Machine-learning estimates, not calculations

The V_O-N_O complex in monoclinic hafnia was studied in ML-predicted HSE06, where its binding energy (positive = bound) for Fermi level at the host's own trapped hole's level equals -1.52 eV.
Si on In's site next to a vacancy of Zn in InGaZnO4 (P2/m) (an ordered alloy) was studied in ML-estimated HSE06, where its binding energy (positive = bound) for neutral defects equals 2.54 eV.
Within ML-HSE06, the Mo_C-F_C complex in 4H-silicon carbide (P63mc) is found to have a binding energy (positive = bound) for F_C^1+ + Mo_C^1+ ⇌ (F_C-Mo_C)^2+ of 0.9 eV.
Within ML-HSE06, the Y_Al-Sn_Al complex in α-aluminum oxide is found to have a binding energy (positive = bound) for neutral defects of 0.13 eV.
Within surrogate HSE06, La on Si's site next to Sn on Si's site in beta-Si3N4 (P63/m) is found to have a binding energy (positive = bound) for La_Si^1- + Sn_Si^0 ⇌ (La_Si-Sn_Si)^1- of -0.04 eV.
In on Ga's site next to Si on N's site in wurtzite GaN (P63mc) was studied in surrogate HSE06, where its binding energy (positive = bound) for neutral defects equals 0.07 eV.
Within ML-predicted HSE06, the Be_i-Be_i complex in wurtzite aluminum nitride (P63mc) is found to have a binding energy (positive = bound) for Be_i^0 + Be_i^2+ ⇌ (Be_i-Be_i)^2+ of 1.07 eV.
Within ML-HSE06, the Cr_i-V_Ga complex in cubic gallium(III) arsenide is found to have a binding energy (positive = bound) for V_Ga^1- + Cr_i^1+ ⇌ (V_Ga-Cr_i)^0 of 1.93 eV.